Properties predicted by machine learning (not simulated directly)

Calculations on a (010)-oriented surface of monoclinic In3Ni9Pt16Sc2 [C2/m] with ML-RPBE yield a RPBE adsorption energy of C of 2.42 eV. Calculations on a (10-1)-oriented surface of monoclinic Co2Cs2O6Pa [P21/m] with ML-RPBE yield a RPBE adsorption energy of O of 2.00 eV.